Crystal; Symmetry; System; Functional; Isotope-pure lattice thermal conductivity (LTC) [W/(m K)]
Li11Ti6O18; P21/m, no. 11; for T = 300 K; ML-r2SCAN+U; 3.2